TiInZn<sub>2</sub> in P4/mmm, #123 / ML-r2SCAN / interband ε2 (0.5 eV) 24.4
Y<sub>2</sub>Ta<sub>3</sub>Si<sub>4</sub> in P2<sub>1</sub>/c, #14 / ML-r2SCAN / interband ε2 (0.5 eV) 53
YAuCu in P-62m, #189 / ML-r2SCAN / interband ε2 (0.5 eV) 85
BaLi<sub>2</sub>Ag<sub>10</sub> in Fmmm, #69 / ML-r2SCAN / interband ε2 (0.5 eV) 99
Ta<sub>4</sub>C<sub>3</sub>N in P2/c, #13 / ML-r2SCAN / interband ε2 (0.5 eV) 88
In<sub>3</sub>SnTeRhAu<sub>8</sub> in Pm, #6 / ML-r2SCAN / interband ε2 (0.5 eV) 98
Sc<sub>4</sub>Co<sub>4</sub>Ir<sub>8</sub>Rh<sub>3</sub> in I-4m2, #119 / ML-r2SCAN / interband ε2 (0.5 eV) 112
Y<sub>3</sub>Ru<sub>2</sub>Hg in P4/mmm, #123 / ML-r²SCAN+rVV10 / interband ε2 (0.5 eV) 46
Cr8FeSc2 in P-31m / ML-r2SCAN / interband ε2 (0.5 eV) 43.1
La<sub>3</sub>NiAg in C2/m, #12 / ML-r2SCAN / interband ε2 (0.5 eV) 84
Mg<sub>3</sub>Bi<sub>3</sub>Pd<sub>2</sub>Au in Imm2, #44 / ML-r2SCAN / interband ε2 (0.5 eV) 49
Ta<sub>2</sub>W<sub>3</sub>Sb<sub>2</sub> in I4/mmm, #139 / ML-r2SCAN / interband ε2 (0.5 eV) 40.4
Ba<sub>2</sub>Rh<sub>3</sub>Ga<sub>2</sub> in C2/m, #12 / ML-r2SCAN / interband ε2 (0.5 eV) 48
YIr<sub>2</sub>Al<sub>4</sub> in Pnma, #62 / ML-r2SCAN / interband ε2 (0.5 eV) 75
Sr<sub>2</sub>InSbP in P2<sub>1</sub>/m, #11 / ML-r²SCAN+rVV10 / interband ε2 (0.5 eV) 3.73
CaNiTe<sub>2</sub>As<sub>4</sub> in Pnma, #62 / ML-r2SCAN / interband ε2 (0.5 eV) 30.2
LaV<sub>2</sub>Pd<sub>2</sub> in R3c, #161 / ML-r2SCAN / interband ε2 (0.5 eV) 64
Zn<sub>5</sub>Al<sub>9</sub> in R-3m, #166 / ML-r2SCAN / interband ε2 (0.5 eV) 236
Ca<sub>4</sub>ZnGe<sub>3</sub>Rh<sub>4</sub> in P-6, #174 / ML-r2SCAN / interband ε2 (0.5 eV) 46
Sr<sub>2</sub>NiRh in P2<sub>1</sub>/m, #11 / ML-r2SCAN / interband ε2 (0.5 eV) 23.3
Ca5Au2Si2 in Cmce / ML-r2SCAN / interband ε2 (0.5 eV) 46
Hf<sub>5</sub>Nb<sub>3</sub> in Pmmn, #59 / ML-r2SCAN / interband ε2 (0.5 eV) 113
Mn<sub>5</sub>Sn in Cmmm, #65 / ML-r2SCAN / interband ε2 (0.5 eV) 52
La10Ni6Sn12GePt3 in P21/m / ML-r2SCAN / interband ε2 (0.5 eV) 52